Estimates, from a fitted model

ML-estimated C44 [GPa]:
YMnO₂.₇S₀.₃, 63
MoBV, 190
KMgCl3, 12.6
Y₀.₅Gd₁.₅O₃, 63
Ir₄RuY₄O₁₆, 78
TiSiS₄, 16.9
Ag₀.₉₉₇₇Au₀.₀₀₂₃, 47.5
YbAsSe₄, 16.5